{"compound": "Bi(0001) in contact with WC-terminated W2C(110) (ζ-Fe2N structure)", "method": "ML-r²SCAN+rVV10", "remark": "this method failed a lab check", "work of separation [J/m²]": 1.62}
{"compound": "half-Heusler ZrCoBi", "system": "point defect As_Bi", "method": "ML-r²SCAN with HSE06 band edges", "remark": "further charges may be stable", "transition level above valence band (0/-1) [eV]": 1.40}
{"compound": "V3Pd contact to 3C-SiC(110)", "method": "ML-r2SCAN meta-GGA", "interface energy [J/m²]": 1.75}
{"compound": "cadmium hafnium selenide (Cd2Hf3Se8)", "space_group": "P4332, #212", "method": "ML-r²SCAN+rVV10", "shear modulus [GPa]": 17.8}